{"formula": "hafnium tantalum oxide HfTa5O6", "sg": "Immm", "xc": "ML-DFT-r2SCAN", "average speed of sound [km/s]": 3.65}
{"formula": "Ta4Ru5Rh intermetallic", "sg": "C2/m", "xc": "ML-DFT-r2SCAN", "average speed of sound [km/s]": 3.18}